Neural-network predictions for known or invented materials (not first-principles results)

Compound, Space group, System, Functional, Remark, Result
CuNi5Si3, Cmcm, (113) surface, an ML model of the study of adsorption in HSE06+D4 (starting from r2SCAN's structures), -, HSE06-D4 E_ad of H -0.78 eV
CeCuNTe, No. 129, Liᵢ, ML-DD-RSH-CAM, further charges may be stable, donor level (1+/0) above E_v 0.80 eV
(0 1 1)-oriented Cd₃(PO₄)₂ surface, No. 14, -, ML-r2SCAN meta-GGA, -, surface energy per unit area 0.58 J/m²
Ag16Zn8ZrSi7O32, P1, (010) surface, ML-r2SCAN meta-GGA, -, ionization potential (IP) 5.71 eV
Ca₅Pt₂N₆, No. 12, "V_Ca (q = 0), Ca-rich chemical potentials", ML-r2SCAN meta-GGA, -, formation enthalpy 4.59 eV
BaC₃Al₆, No. 189, -, ML-r2SCAN meta-GGA, -, formation energy -0.13 eV atom⁻¹
TiC on Si(111), -, -, ML-r2SCAN meta-GGA, -, energy per unit interface area 0.82 J/m²
C, No. 194, ruthenium dissolved at low concentration, ML-r2SCAN+rVV10, -, enthalpy of solution from the pure element 5.32 eV
PbBi3Ge5O14(AsO4), P1, -, ML-HSE06 hybrid DFT, -, predicted band gap 4.10 eV
Ba₃Ag₃Zn, No. 12, -, ML-r2SCAN meta-GGA, -, formation energy -0.24 eV atom⁻¹
(0 0 1)-oriented V₃B₇ surface, No. 12, -, an ML model of the study of adsorption in HSE06+D4 (starting from r2SCAN's structures), -, HSE06-D4 E_ad of O -0.20 eV
"GaAs₀.₀₆₂₅Sb₀.₉₃₇₅/Cd₀.₄₃₇₅Mg₀.₅₆₂₅Se₀.₇₅Te₀.₂₅ heterojunction, coherently strained to (001)-oriented ZnTe", -, -, ML-HSE06 with spin–orbit coupling, this method failed a lab check, conduction band lineup (Cd₀.₄₃₇₅Mg₀.₅₆₂₅Se₀.₇₅Te₀.₂₅ measured from GaAs₀.₀₆₂₅Sb₀.₉₃₇₅) -0.01 eV
(1 0 3)-oriented CaAlLaO₄ surface, No. 62, from the bulk band edges, ML-HSE06 hybrid DFT, -, ionization potential (IP) 6.65 eV
K₃BrCl₂, No. 71, -, ML-r2SCAN meta-GGA, -, rigidity modulus 9.3 GPa
SrAgGe, Imm2, (101) surface, ML-r2SCAN meta-GGA, -, workfunction 2.35 eV
Ba2Sr2SnTe2, I-4, -, ML-HSE06 hybrid DFT, -, predicted band gap 1.11 eV